Estimates for ideal, clean interfaces

- Pa-3 PdAs2(111) on P63/mcm Y5Ge3(0001): ML-predicted r2SCAN+rVV10 work per unit area to separate the interface into two free surfaces 2.96 J/m^2
- Pnma PtSi(011) on R-3m Y2C(10-14): ML-predicted r2SCAN+rVV10 work per unit area to separate the interface into two free surfaces 2.69 J/m^2
- ZnTe(110) [F-43m] deposited on LiAlGe(110) [F-43m]: ML-predicted r2SCAN+rVV10 work per unit area to separate the interface into two free surfaces 1.34 J/m^2
- NbGe₂(0001) [P6₂22] deposited on Ge₂Sb₂Te₅(0001) [P-3m1]: ML-predicted r2SCAN+rVV10 (remark: this method failed a lab check: work of separation) work per unit area to separate the interface into two free surfaces 1.07 J/m^2
- W(110) [Im-3m] deposited on Nb₃Si(110) [P4₂/n]: ML-predicted r2SCAN+rVV10 work per unit area to separate the interface into two free surfaces 5.7 J/m^2
- Cs₂PbCl₆(100) [Fm-3m] deposited on BaTiF₆(01-12) [R-3m]: ML-predicted r2SCAN+rVV10 work per unit area to separate the interface into two free surfaces 0.17 J/m^2
- C40-structured NbSi₂(11−21) covered by Ru(0001): ML-predicted r2SCAN+rVV10 (remark: this method has passed no lab check, and failed one on pairs that react) reversible work per unit area to separate the interface into two free surfaces 5.11 J/m^2
- Mo₃Ga(100) [Pm-3n] deposited on TiW(100) [Fd-3m] [bcc (100)]: ML-predicted r2SCAN+rVV10 work per unit area to separate the interface into two free surfaces 4.7 J/m^2
- TiSi₂(010) [Fddd] deposited on Cd(10-10) [P6₃/mmc]: ML-predicted r2SCAN+rVV10 work per unit area to separate the interface into two free surfaces 1.61 J/m^2
- Sr₄As₂O(110) [I4/mmm] deposited on InSe(0001) [P-6m2]: ML-predicted r2SCAN+rVV10 work per unit area to separate the interface into two free surfaces 0.45 J/m^2
- ThRh₃(111) [Pm-3m] deposited on ThN(111) [Fm-3m]: ML-predicted r2SCAN+rVV10 work per unit area to separate the interface into two free surfaces 3.9 J/m^2
- CaTi₂O₄(001) [Cmcm] deposited on NbGa₃(101) [I4/mmm]: ML-predicted r2SCAN+rVV10 work per unit area to separate the interface into two free surfaces 1.53 J/m^2